osmium(10-10)/single-layer WSi2N4
functional: ML-r2SCAN+rVV10
unrelaxed separation energy per unit area: 0.55 J m-2

Zr5Hf7O24 (space group Pc)
functional: ML-r2SCANh
remark: without LO-TO splitting
highest Γ-point phonon frequency: 789 1/cm

iridium(111)/single-layer zirconium disulfide
functional: ML-r2SCAN+rVV10
unrelaxed separation energy per unit area: 1.67 J m-2

Ba3SrRu2O9 (space group C2/c)
functional: ML-DFT (r2SCAN)
average electron effective mass: 3.9 m_0